Formula  Functional  Valence band lineup (film measured from the substrate) [eV]
La₂O₂S (0001)/Rh₂S₃ (001) stack, fit 2  ML-r2SCAN+rVV10 with HSE06 band edges  -0.8
BaTe₂ (100)/Bi₂Te₂Se (0001) stack  ML-r2SCAN+rVV10 with HSE06 band edges  0.9